We used a machine-learned model to estimate what the named method would give for every value below; these are not calculations or measurements. Some random noise has been added.

Checked the estimated r2SCAN dopant segregation energy (positive if the dopant prefers the semiconductor interior to every interface site) for Sb occupying one Si site sitting between the YSi (CrB type) film and the SiGe(001) surface (remark: an idealized interface) and got -1.1 eV.
Method: estimated r2SCAN; property: best-site segregation energy (interface minus semiconductor interior); structure: the Au interstitial at the boundary between Si(110) and a film of Nb3Rh (remark: an idealized interface); value: about -2.6 eV.
Evaluating the segregation energy (energy change on moving the dopant from inside the semiconductor to its most stable interface site) for TaB2 (AlB2 type) on Si(110) with Ru at an interstitial site at the interface (remark: an idealized interface) with estimated r2SCAN gives about -1.8 eV.
Entry for an extra Mo atom between lattice sites at the interface that Si(001) forms with YGe (CrB type) (remark: an idealized interface): estimated r2SCAN segregation energy (best interface site versus semiconductor bulk, negative values favour pile-up) = -1.8 eV.
We report the estimated r2SCAN energy of segregation (dopant at the optimal interface site minus dopant in the semiconductor) for a single C interstitial at the Ta3Sn (relaxed from COD 4123983)/Si(111) interface (remark: an idealized interface) as -2.4 eV.
